Estimates for ideal, clean interfaces

With estimated r²SCAN+rVV10, we obtain for M'-GdTaO4(010) with a trigonal Ta2C(0001) overlayer (remark: this method failed a lab check: work of separation) a work of separation of 1.8 J/m².
With estimated r²SCAN+rVV10, we obtain for hexagonal ZnS(10-10) with a tetragonal ZrS(001) overlayer (remark: this method failed a lab check: work of separation) a work of separation of 0.5 J/m².
With estimated r²SCAN+rVV10, we obtain for orthorhombic RuSb2(110) with a CsCl-type TmTl(110) overlayer (remark: this method failed a lab check: work of separation) a work of separation of 1.8 J/m².
Calculations on tetragonal ZrO2(101) with an InSe(0001) (P-6m2) overlayer with estimated r²SCAN+rVV10 yield a work of separation of 0.3 J/m².
With estimated r²SCAN+rVV10, we obtain for cubic FeRh(100) with a rutile RuO2(110) overlayer a work of separation of 4.2 J/m².
Calculations on P63/mmc MgMoN2(0001) on P42/mnm SnO2(100) with estimated r²SCAN+rVV10 yield a work of separation of 2.4 J/m².
With estimated r²SCAN+rVV10, we obtain for cubic Ir3Ge7(100) with a hexagonal TiB2(10-11) overlayer a work of separation of 2.7 J/m².
With estimated r²SCAN+rVV10, we obtain for trigonal MgBr2(0001) with a cubic PbSe(111) overlayer a work of separation of 0.2 J/m².
With estimated r²SCAN+rVV10, we obtain for Cmcm Y3Ge4(001) on Pm-3m MgAu(111) a work of separation of 1.9 J/m².
Calculations on CsCl-type PrHg(111) with a hexagonal La10Si8O3(10-10) overlayer with estimated r²SCAN+rVV10 yield a work of separation of 1.7 J/m².
With estimated r²SCAN+rVV10, we obtain for pyrite-type PdSb2(100) with a TaN(10-10) (P-6m2) overlayer a work of separation of 0.8 J/m².
With estimated r²SCAN+rVV10, we obtain for P6422 TaSi2(10-11) on Fm-3m Pb(100) a work of separation of 1.5 J/m².
With estimated r²SCAN+rVV10, we obtain for hexagonal InGaO3(10-12) with a marcasite-type OsSb2(101) overlayer a work of separation of 1.5 J/m².
Calculations on cubic Nb3Pt(110) with a rutile IrO2(100) overlayer with estimated r²SCAN+rVV10 yield a work of separation of 5.6 J/m².
Calculations on B2 ErMg(100) with a tetragonal TiAl(101) overlayer with estimated r²SCAN+rVV10 yield a work of separation of 2.5 J/m².
Calculations on Fm-3m TaN(100) on I-42d CdSnP2(101) with estimated r²SCAN+rVV10 (remark: this method failed a lab check: work of separation) yield a work of separation of 1.3 J/m².